Task: estimate the ML-r2SCAN+rVV10 result for a film of cubic BaZrO3(110) on cubic SrS(100).
Answer: closest atomic contact across the interface 2.46 Å

Task: estimate the ML-r2SCAN+rVV10 result for a film of orthorhombic NiGe(001) on cubic GaAs(110).
Answer: closest atomic contact across the interface 2.35 Å

Q: What does ML-r2SCAN+rVV10 give for a film of TiSi2(021) [Cmcm] on cubic SrF2(111)?
A: The closest atomic contact across the interface is 1.80 Å.

Q: What does ML-r2SCAN+rVV10 give for a film of rhombohedral InSe(0001) on monoclinic AlNbO4(001)?
A: The closest atomic contact across the interface is 3.21 Å.

Q: What does ML-r2SCAN+rVV10 give for a film of tetragonal Cu2CdSnS4(001) on orthorhombic Bi2SiO5(100)?
A: The closest atomic contact across the interface is 2.06 Å.

Q: What does ML-r2SCAN+rVV10 give for a film of rhombohedral NaN3(01-12) on cubic CdS(110)?
A: The closest atomic contact across the interface is 2.46 Å.

Task: estimate the ML-r2SCAN+rVV10 result for a film of cubic CaTe(100) on hexagonal VP(10-10).
Answer: closest atomic contact across the interface 2.81 Å

Task: estimate the ML-r2SCAN+rVV10 result for a film of cubic Pd3Sn(111) on tetragonal MoO2(100).
Answer: closest atomic contact across the interface 2.11 Å

Task: estimate the ML-r2SCAN+rVV10 result for a film of rhombohedral TlErS2(0001) on B3 BeTe(110).
Answer: closest atomic contact across the interface 3.56 Å

Q: What does ML-r2SCAN+rVV10 give for Pnma SrCaGe(100) on Pbam PbZrO3(100)?
A: The closest atomic contact across the interface is 2.25 Å.

Task: estimate the ML-r2SCAN+rVV10 result for a film of monoclinic Nb2Se3(10-1) on cubic HfB12(111).
Answer: closest atomic contact across the interface 2.12 Å

Task: estimate the ML-r2SCAN+rVV10 result for a film of ζ-Fe2N-type W2C(010) on cubic Th3P4(100).
Answer: closest atomic contact across the interface 2.24 Å

Q: What does ML-r2SCAN+rVV10 give for a film of rutile-type IrO2(100) on CuAu-I-type MnPt(110)?
A: The closest atomic contact across the interface is 1.93 Å.

Task: estimate the ML-r2SCAN+rVV10 result for Pbca ZnSb(010) on C2/c LuNbO4(010).
Answer: closest atomic contact across the interface 2.15 Å

Q: What does ML-r2SCAN+rVV10 give for a film of cubic CaO(100) on cubic InP(110)?
A: The closest atomic contact across the interface is 2.25 Å.

Task: estimate the ML-r2SCAN+rVV10 result for a film of orthorhombic V2B3(010) on cubic C(111).
Answer: closest atomic contact across the interface 1.90 Å

Task: estimate the ML-r2SCAN+rVV10 result for a film of cubic BAs(110) on cubic ZrO2(111).
Answer: closest atomic contact across the interface 1.42 Å

Q: What does ML-r2SCAN+rVV10 give for a film of tetragonal BiOF(001) on tetragonal LaOCl(001)?
A: The closest atomic contact across the interface is 2.73 Å.

Task: estimate the ML-r2SCAN+rVV10 result for a film of B2 NdHg(110) on rhombohedral PtTe(0001).
Answer: closest atomic contact across the interface 2.95 Å

Task: estimate the ML-r2SCAN+rVV10 result for a film of cubic Si(110) on cubic Cu3VS4(110).
Answer: closest atomic contact across the interface 2.21 Å

Task: estimate the ML-r2SCAN+rVV10 result for C2/m CuAl(001) on P63mc ZnO(10-10).
Answer: closest atomic contact across the interface 1.83 Å

Q: What does ML-r2SCAN+rVV10 give for a film of B1 LiF(100) on tetragonal Nb3B2(100)?
A: The closest atomic contact across the interface is 2.21 Å.

Task: estimate the ML-r2SCAN+rVV10 result for Cmcm Gd3NbO7(100) on I-42d ZnSnAs2(110).
Answer: closest atomic contact across the interface 1.95 Å

Q: What does ML-r2SCAN+rVV10 give for Pm-3m RuAl(110) on Fm-3m MgO(100)?
A: The closest atomic contact across the interface is 2.20 Å.